Machine-learning estimates, not calculations

According to ML-r2SCAN+rVV10, Pb (111)/wurtzite-type GaN (11$\bar{2}$0) (remark: this method failed its lab check) has an interfacial cleavage energy of 0.8 J m-2.

At the ML-r2SCAN+rVV10 level, P63/mmc Hf(10-11) on Fm-3m LiI(100) (remark: this method failed a lab check: work of separation) shows a work of separation (WoS) of 0.76 J m-2.